Machine-learning estimates, not calculations

{"formula": "tetragonal TaMoN (001)/tetragonal MgF2 (101) stack", "xc": "ML-r2SCAN+rVV10", "remark": "this method failed a lab check: work of separation", "work per unit area to separate the interface into two free surfaces [J m-2]": 0.7}